These calculated values have been blurred a little, so none is exact

formula	space group	case	theory	remark	result
monoclinic ZrO₂	P2₁/c	Ti–Sc defect pair (Ti_Zr–Sc_Zr)	approximate HSE06	-	trap level E_t − E_v (0/-1) 0.59 eV
alpha-Al2O3	R-3c	Ga on Al's site next to Zn on Al's site	approximate HSE06	-	trap level E_t − E_v (0/-1) 1.26 eV
β-Ga2O3	C2/m	Ca on Ga's site next to Fe on Ga's site	approximate HSE06	-	trap level E_t − E_v (+1/0) 0.42 eV
monoclinic HfO2	P21/c	vacancy of Hf next to interstitial Li	approximate HSE06	the host may rearrange around v_Hf–Li_i(+1)	trap level E_t − E_v (+1/-1) 1.66 eV
4H-SiC	P63mc	Sc on Si's site next to a vacancy of C	approximate HSE06	-	trap level E_t − E_v (0/-1) 1.98 eV